| formula | space group | functional | modulus of elasticity [GPa] |
|---|---|---|---|
| ThW2Si2 | I4/mmm | ML-r²SCAN | 225 |